# A fitted model's guesses for materials that may not exist

With ML-r²SCAN, we obtain for B4 F2 O6 Zn1 (P1) a maximum longitudinal phonon frequency at the Gamma point of 1520 cm⁻¹.